Calculated results with some random noise added

At the approximate DFT-HSE06 level, Cl in an interstitial position neighboring a substitutional Sn dopant in Si (remark: Sn_Si–Cl_i(+1) is lower with its parts further apart) shows an association energy (Fermi level at the valence band maximum, > 0 is attractive) of -0.13 eV.